Estimates for ideal, clean interfaces

With surrogate r²SCAN+rVV10, we obtain for CsCl-type NdHg(111) covered by cubic ZrRh<sub>3</sub>(111) a work of separation of 3.24 J/m².
Calculations on Ni(111) on CaMoO<sub>4</sub>(112) with surrogate r²SCAN+rVV10 (remark: this method failed a lab check: a work of adhesion's change between two substrates) yield a work of separation of 0.99 J/m².
Calculations on cubic YP(100) covered by orthorhombic YSi(111) with surrogate r²SCAN+rVV10 yield a work of separation of 1.16 J/m².
With surrogate r²SCAN+rVV10, we obtain for orthorhombic Ag<sub>2</sub>BaSnS<sub>4</sub>(001) covered by orthorhombic ScAlN<sub>2</sub>(010) [wurtzite (10-10)] a work of separation of 1.53 J/m².
Calculations on Im-3m V(100) on P4/mbm YB4(110) with surrogate r²SCAN+rVV10 yield a work of separation of 4.79 J/m².
Calculations on orthorhombic Pd<sub>7</sub>Se<sub>4</sub>(010) covered by tetragonal Ir<sub>3</sub>Si(001) with surrogate r²SCAN+rVV10 yield a work of separation of 3.03 J/m².
With surrogate r²SCAN+rVV10, we obtain for MAX-phase Ti<sub>2</sub>AlN(0001) covered by tetragonal Ta<sub>2</sub>Si(112) a work of separation of 4.68 J/m².
With surrogate r²SCAN+rVV10, we obtain for Pbam Ru5Si3(010) on Pm-3m TmIn3(111) a work of separation of 2.83 J/m².
With surrogate r²SCAN+rVV10, we obtain for rhombohedral LaCuO<sub>3</sub>(01-12) covered by L12 VRh<sub>3</sub>(100) a work of separation of 5.72 J/m².
Calculations on cubic Rb<sub>2</sub>S(111) covered by cubic SrHg(110) with surrogate r²SCAN+rVV10 (remark: this method failed a lab check: work of separation) yield a work of separation of 0.34 J/m².
Calculations on tetragonal InBi(001) covered by tetragonal Zr<sub>9</sub>S<sub>2</sub>(001) with surrogate r²SCAN+rVV10 yield a work of separation of 2.5 J/m².
Calculations on orthorhombic Cr<sub>3</sub>C<sub>2</sub>(001) covered by cubic CoSi<sub>2</sub>(110) with surrogate r²SCAN+rVV10 yield a work of separation of 4.19 J/m².
Calculations on Mo(110) on Nb<sub>2</sub>C(01−12) with surrogate r²SCAN+rVV10 (remark: this method has passed no lab check, and failed one on pairs that react) yield a work of separation of 3.99 J/m².
With surrogate r²SCAN+rVV10, we obtain for tetragonal TaP(103) covered by B2 YAg(110) a work of separation of 2.5 J/m².
With surrogate r²SCAN+rVV10, we obtain for cubic GaN(110) covered by cubic YH<sub>2</sub>(111) (remark: this method failed a lab check: work of separation) a work of separation of 2.05 J/m².
Calculations on trigonal SnSe<sub>2</sub>(0001) covered by cubic HfRu(111) with surrogate r²SCAN+rVV10 (remark: this method failed a lab check: work of separation) yield a work of separation of 2.94 J/m².